These notes report only estimates from a machine-learned model of what the named methods would give, not calculations or measurements. Some random noise has been added.

Question: For the V_Ge defect in the first coordination shell of one C atom in an interstitial position in SiGe (F-43m), what is the neutral-pair binding energy in estimated HSE06? Answer: 3.2 eV.
The value we adopt for the estimated HSE06 binding energy (cost of moving the two defects far apart, all species neutral) of a pair of adjacent defects in SiGe, ordered as zinc blende (the real alloy is random) comprising La on the Si sublattice and the Se-on-Ge substitution is about 2.7 eV.
The estimated r2SCAN data give the relaxed work of adhesion for Ru(0001) in contact with Si-ended X1 oxyorthosilicate-type La2SiO5(010) across an interface containing 4.8 atoms/nm² of C (remark: not checked against measurements) as about 0.6 J/m².
When the complex formed when the Ti interstitial joins a single S2V defect in Si (Fd-3m) is treated with estimated HSE06, the interstitial binding energy (relative to the existing neutral cluster and a distant neutral interstitial, positive if bound) is 2.2 eV.
The estimated r2SCAN prediction for the relaxed adhesion energy (work per area to split the interface, minimized over which surface keeps the impurity) of the W(110)/Ta-ended tungsten carbide-type TaN(0001) interface after the addition of an amount of F equivalent to 0.93 ML (remark: not checked against measurements) is about 0.2 J/m2.
Based on estimated r2SCAN, the solute segregation energy (energy with the dopant at its preferred interface site less that with it in the semiconductor) for a single F interstitial in the interfacial region of ZrCr2/Si(001) (remark: an idealized interface) is estimated at -1.76 eV.
The entry for one Au atom in an interstitial position at the interface of YH2 (relaxed from COD 9009050) on Si(001) (remark: an idealized interface) records the estimated r2SCAN segregation energy per atom (most stable interface position minus a position inside the semiconductor) as about -1.47 eV.
For one Ba atom in place of a host W atom and one Hf atom in place of a host W atom side by side in WSe2 (P63/mmc), estimated HSE06 gives the neutral-pair binding energy (positive when the pair is more stable than its separate neutral parts) as 0.70 eV.
For the nearest-neighbour configuration of an empty B lattice site and an extra Fe atom between lattice sites in BN (F-43m), the estimated HSE06 binding energy (drop in energy from two distant neutral defects to one neutral pair) is 11.7 eV.
In the estimated r2SCAN description of interstitial Hf at the buried interface of Sc-covered Si(001) (remark: an idealized interface), the bulk-to-interface transfer energy (dopant energy at the best interface site minus that in the semiconductor) is -1.87 eV.
Estimated r2SCAN puts the dopant segregation energy for one Sb atom in place of a host Si atom located at the Si(111)/TiAl2 boundary (remark: an idealized interface) at -0.8 eV.
System: interstitial F and the C interstitial in adjacent positions in the Al2O3 (C2/m) lattice (remark: all defects neutral); functional: estimated HSE06; pairwise binding energy: about 3.7 eV.
